formula; space group; theory; vibrational free energy (100 K) [meV/atom]
Cs2Ni2SnSb; I-42d; ML-DFT-r2SCAN; 9.3
Cu2ZnSnS2Se2; Fmm2; ML-r2SCAN+rVV10; 26.1
Y3Al2Zn2Pt4; Pmma; ML-DFT-r2SCAN; 21.1
Mn3InSn; Pm-3m; ML-DFT-r2SCAN; 20.4
Y3Ni4Ge4; Immm; ML-DFT-r2SCAN; 26.3
Cu2O(AsO4); C2/c; ML-r2SCAN+U; 68.6
HfSnTe4; Cmc21; ML-r2SCAN+rVV10; 10.8
bismuth(III) iodide; P-31m; ML-r2SCAN+rVV10; -2.0